Machine-learning estimates, not calculations

InTe(111) deposited on Pt(111) by ML-estimated r2SCAN+rVV10 → work of separation per unit area 2.58 J/m^2